Within ML-r2SCAN, B0.7O0.05H0.25 glass (ρ = 2.113 g/cm³) (remark: a learned potential made the glass) is found to have a static relative permittivity of 10.8.